# Neural-network predictions

With ML-DFT (r2SCAN), we obtain for crystalline PbTi on amorphous HfO2 (remark: a learned potential made the glass; this method failed a lab check) an EWF of 3.73 eV.
With ML-DFT (r2SCAN), we obtain for a film of crystalline Nb₃ZnC₄ on a-HfSiO₄, with 7 interfacial O atoms per nm² (remark: a learned potential made the glass; this method failed a lab check) an EWF of 4.52 eV.
With ML-DFT (r2SCAN), we obtain for a film of crystalline Ta₃TiN₄ on a-ZrO₂ (remark: a learned potential made the glass; this method failed a lab check) an EWF of 3.97 eV.
Calculations on a film of PbTi on a-HfO₂ with ML-DFT (r2SCAN) (remark: a learned potential made the glass; this method failed a lab check) yield an EWF of 3.74 eV.
With ML-DFT (r2SCAN), we obtain for crystalline MoZrN2 on amorphous ZrO2 with 2 O/nm² between them (remark: a learned potential made the glass; this method failed a lab check) an EWF of 4.09 eV.
Calculations on crystalline Zr3Ni on amorphous ZrO2 with ML-DFT (r2SCAN) (remark: a learned potential made the glass; this method failed a lab check) yield an EWF of 3.61 eV.
With ML-DFT (r2SCAN), we obtain for a film of crystalline W₃Nb on a-HfSiO₄ (remark: a learned potential made the glass; this method failed a lab check) an EWF of 4.24 eV.
With ML-DFT (r2SCAN), we obtain for a film of Tc₃Ru on a-HfO₂ (remark: a learned potential made the glass; this method failed a lab check) an EWF of 4.14 eV.